- junction between KSb₀.₇₅Ta₀.₂₅O₃ and PbHfO₃ on PbHf₀.₇₅Ti₀.₂₅O₃(001): an ML model of a dielectric-dependent hybrid with spin–orbit coupling (remark: this method failed a lab check) valence band offset of KTa₀.₂₅Sb₀.₇₅O₃ with respect to PbHfO₃ -1.2 eV
- amorphous Ga39Nb43S18: ML-r2SCAN+rVV10 (remark: a learned potential made the glass) formation energy relative to the pure elements -0.4 eV atom⁻¹
- Cr₂CN (Fd3̄m): ML-DFT-r2SCAN bulk modulus K 274 GPa
- zinc pyrovanadate (Zn₂V₂O₇) (C2/c), Hᵢ defect: ML-r2SCAN with HSE06 band edges (remark: further charges may be stable) trap level Et − Ev (+1/0) 2.7 eV
- K₃VO₃S (P2₁/m), Au_K defect: ML-DFT-HSE06 (remark: further charges may be stable) trap level Et − Ev (+1/0) 1.0 eV
- V₅ZnGe₂Sb (Im3̄): ML-DFT-r2SCAN bulk modulus K 125 GPa
- LiScSe2 (R-3m): ML-DFT-HSE06 static dielectric constant κ 20
- a-Ti₀.₇₈Y₀.₁₂Ni₀.₀₇B₀.₀₃: ML-DFT-r2SCAN (remark: a learned potential made the glass) formation energy relative to the pure elements 0.1 eV atom⁻¹